Surrogate-model predictions

Im-3m K(100) on P4/nmm NaMgAs(101) by ML-r2SCAN+rVV10 (remark: this method failed a lab check: work of separation) -> work of separation 0.39 J/m2
Pt(111) on Ir$_{3}$Si$_{4}$(100) by ML-r2SCAN+rVV10 -> work of separation 4.4 J/m2
KLaO$_{2}$(0001) on BiI$_{3}$(0001) by ML-r2SCAN+rVV10 -> work of separation 0.25 J/m2
TiN(100) on MnAs(10-11) by ML-r2SCAN+rVV10 -> work of separation 1.32 J/m2
Ta(110) on Zr-ended ZrB2(0001) (aluminium diboride structure) by ML-r2SCAN+rVV10 (remark: this method has passed no lab check, and failed one on pairs that react) -> work of separation 4.6 J/m2
Fddd TiSi2(001) on P4/mmm TiAl(101) by ML-r2SCAN+rVV10 -> work of separation 3.9 J/m2
I4/mcm Zr2Ni(101) on R-3m Y2C(0001) by ML-r2SCAN+rVV10 -> work of separation 2.31 J/m2
MoSi$_{2}$(110) on TiRe(110) by ML-r2SCAN+rVV10 -> work of separation 5.2 J/m2
Mo$_{5}$Ge$_{3}$(110) on NiAs(10-10) by ML-r2SCAN+rVV10 -> work of separation 2.81 J/m2
RbLuO$_{2}$(0001) on OsSb$_{2}$(110) by ML-r2SCAN+rVV10 -> work of separation 0.46 J/m2
Pm-3m TmTl(111) on R-3m B6P(0001) by ML-r2SCAN+rVV10 (remark: this method failed a lab check: work of separation) -> work of separation 2.95 J/m2
A15 W(100) on Bi$_{12}$SiO$_{20}$(100) by ML-r2SCAN+rVV10 (remark: this method failed a lab check: work of separation) -> work of separation 2.79 J/m2
Zn(0001) bonded to MgAl$_{2}$O$_{4}$(001) by ML-r2SCAN+rVV10 (remark: this method failed a lab check: a work of adhesion's change between two substrates) -> work of separation 0.43 J/m2
Rh(110) on monoclinic MoO$_{2}$(10-1) by ML-r2SCAN+rVV10 -> work of separation 2.5 J/m2
I41/amd Sn(100) on I4/mcm Fe2B(101) by ML-r2SCAN+rVV10 -> work of separation 2.53 J/m2
Fd-3m C(100) on P-3m1 BaMg2As2(10-11) by ML-r2SCAN+rVV10 -> work of separation 1.37 J/m2
Pm-3m TmMg(100) on P21/c LaTaO4(001) by ML-r2SCAN+rVV10 (remark: this method failed a lab check: work of separation) -> work of separation 1.72 J/m2
Pm-3m ScAl3(100) on P63/mmc Co(0001) by ML-r2SCAN+rVV10 -> work of separation 3.82 J/m2
Pt(100) on Ga(111) by ML-r2SCAN+rVV10 -> work of separation 4.3 J/m2
TaB$_{2}$(0001) on TiSi$_{2}$(010) (Fddd) by ML-r2SCAN+rVV10 -> work of separation 4.56 J/m2
VP(10-10) on LaPd$_{3}$(110) by ML-r2SCAN+rVV10 -> work of separation 2.78 J/m2
P-3m1 CaMg2As2(0001) on P-62m CaAgAs(10-10) by ML-r2SCAN+rVV10 -> work of separation 1.42 J/m2
trigonal La$_{2}$O$_{3}$(01-11) on rhombohedral InSe(0001) by ML-r2SCAN+rVV10 -> work of separation 0.39 J/m2
BaPd(010) on Ti$_{9}$Se$_{2}$(100) by ML-r2SCAN+rVV10 -> work of separation 1.8 J/m2
AlB$_{2}$(10-12) on TaO$_{2}$(100) by ML-r2SCAN+rVV10 -> work of separation 0.94 J/m2
YP(100) on Y$_{2}$BiO$_{2}$(001) by ML-r2SCAN+rVV10 -> work of separation 1.77 J/m2
HfB$_{12}$(110) on Mg(0001) by ML-r2SCAN+rVV10 -> work of separation 2.6 J/m2
Zr(0001) on Si(111) by ML-r2SCAN+rVV10 (remark: this method failed a lab check: work of separation) -> work of separation 3.59 J/m2
Ca(111) on Pd2Si(10−11) (Fe2P structure) by ML-r2SCAN+rVV10 (remark: this method has passed no lab check, and failed one on pairs that react) -> work of separation 2.57 J/m2
β-Co(110) on AlP(111)B by ML-r2SCAN+rVV10 (remark: this method failed a lab check: work of separation) -> work of separation 3.29 J/m2
Fm-3m Al(100) on P42/mnm IrO2(100) by ML-r2SCAN+rVV10 -> work of separation 4.83 J/m2
InAs(111)A on FeGa$_{3}$(111) by ML-r2SCAN+rVV10 -> work of separation 1.69 J/m2